# Approximate values from a learned model (not calculations)

Ga1 Rh6 Se20 Ti6 in #12 was studied in ML-r2SCAN, where its resistivity times mean free path along best axis equals 44 ×10⁻¹⁶ Ω m².
Within ML-r2SCAN+rVV10, In(101) on WB(112) (α-MoB structure) (remark: this method failed a lab check) is found to have a work of adhesion (at most twice the metal's surface energy) of 1.0 J/m².
Within ML-r2SCAN+U, TiNbCl6 in I4/mmm is found to have a predicted least direct gap slope with log volume of 0.5 eV.
Within ML-r2SCAN+U, C4 Ca2 Co1 Fe1 S12 in #4 is found to have an isochoric specific heat at 298 K of 0.66 J/(g K).
Within ML-r2SCAN+rVV10 with HSE06 band edges, a N_Se center in molybdenum sulfide selenide in #187 (in the growth that favours it most) (remark: further charges may be stable) is found to have a formation energy with Fermi level at valence band top (charge -1) of 1.7 eV.
Within ML-r2SCAN+rVV10, Mn1 Mo6 Te6 in #12 is found to have a magnetisation of 0.01 T.
Na3B3O5(OH)2 in Pnma (at 300 K) was studied in ML-r2SCAN, where its frequency below which heat is carried (50%) equals 61 cm-1.
amorphous 63.9SiO2-20.4K2O-15.6Na2O (mol%) was studied in ML-r2SCAN+rVV10 (remark: a learned potential made the glass), where its mean coordination of the cations equals 4.9.